{"formula": "Gd4Te3Se4", "sg": "C2/m, monoclinic", "xc": "ML-r²SCAN+rVV10", "shear modulus G [GPa]": 23.1}
{"formula": "TiAl (110)/CaWO4 (112) interface", "xc": "ML-r²SCAN+rVV10 with HSE06 band edges", "remark": "this method failed a lab check", "n-SBH [eV]": 0.82}
{"formula": "a-SiO2/a-HfO2 interface with Dy–Pr oxide interlayer (cation ratio 75:25)", "xc": "ML-r2SCAN", "remark": "a learned potential made the glass; this method failed a lab check; the HfO2 is largely crystalline", "threshold voltage shift ΔVth [V]": -0.449}
{"formula": "Y3NiZn", "sg": "Fmmm", "xc": "ML-r²SCAN+rVV10", "bulk modulus B [GPa]": 62}
{"formula": "WAg8Co3InSc", "sg": "P-1, triclinic", "xc": "ML-r2SCAN", "plasma energy [eV]": 3.10}
{"formula": "Pt4La2P3", "sg": "I-4m2, tetragonal", "xc": "ML-r²SCAN, quasi-harmonic to first order", "direction-averaged linear expansion coefficient αL(300 K) computed with the r2SCAN functional [ppm/°C]": 10.0}
{"formula": "Si0.03125Ge0.96875/ZnSe0.75Te0.25 on Si0.75Ge0.25(001)", "xc": "ML-HSE06 with spin–orbit coupling", "remark": "this method failed a lab check", "VBO (first layer relative to the second layer) [eV]": 1.04}
{"formula": "1L-PdSe2 in contact with Rh (111)", "xc": "ML-r²SCAN+rVV10 with HSE06 band edges", "remark": "this method failed a lab check", "n-SBH [eV]": 1.02}
{"formula": "amorphous Si43Y30Ti27 oxynitride with 11% N", "xc": "ML-r2SCAN", "remark": "a learned potential made the glass", "estimated band gap including tail states [eV]": 2.73}
{"formula": "ZnMg3Si4B8N16(11-2) surface", "sg": "C2/m, monoclinic", "xc": "ML-r2SCAN", "IP [eV]": 5.16}
{"formula": "AlN (0001) with a Nb3Pt overlayer", "xc": "ML-r²SCAN with HSE06 band edges", "remark": "this method failed a lab check", "n-SBH [eV]": 2.67}
{"formula": "amorphous W70Hf17Mo13 oxide", "xc": "ML-r2SCAN", "remark": "a learned potential made the glass", "dielectric constant κ (static)": 10.7}